Neural-network predictions (not simulated directly)

At the ML-r2SCAN+D3 level, amorphous Sb21Si8Ta4Te46Se21 (remark: a learned potential made the glass) shows a formation energy E<sub>f</sub> of -0.10 eV atom⁻¹.
According to ML-r2SCAN+D3, amorphous As18Ge12Sb70 (remark: a learned potential made the glass) has a formation energy E<sub>f</sub> of 0.01 eV atom⁻¹.
At the ML-r²SCAN level, amorphous As77Ti14Mg9 oxide (remark: a learned potential made the glass) shows a formation energy E<sub>f</sub> of -2.08 eV atom⁻¹.
At the ML-r2SCAN+D3 level, a-Sb<sub>32</sub>Te<sub>68</sub> (remark: a learned potential made the glass) shows a formation energy E<sub>f</sub> of 0.01 eV atom⁻¹.
According to ML-r²SCAN, amorphous La59Ga38Y3 oxide (remark: a learned potential made the glass) has a formation energy E<sub>f</sub> of -3.06 eV atom⁻¹.
According to ML-r2SCAN+D3, amorphous Ge31As33Te23Se13 (remark: a learned potential made the glass) has a formation energy E<sub>f</sub> of 0.05 eV atom⁻¹.
According to ML-r²SCAN, a-Si<sub>0.59</sub>Al<sub>0.25</sub>Zr<sub>0.11</sub>Mg<sub>0.05</sub>O<sub>0.99</sub>N<sub>0.557</sub> (remark: a learned potential made the glass) has a formation energy E<sub>f</sub> of -2.28 eV atom⁻¹.
According to ML-r²SCAN, a-Si<sub>0.6</sub>Mg<sub>0.4</sub>O<sub>1.029</sub>N<sub>0.381</sub> (remark: a learned potential made the glass) has a formation energy E<sub>f</sub> of -2.37 eV atom⁻¹.